Rough figures, taken from calculations and perturbed at random

At the approximate HSE06 level, substitutional F on the O sublattice next to a vacancy on the Hf site in polar orthorhombic HfO2 (remark: F_O–v_Hf can rearrange into a lower defect) shows a CBM-referenced depth of ε(-1/-3) of 4.46 eV.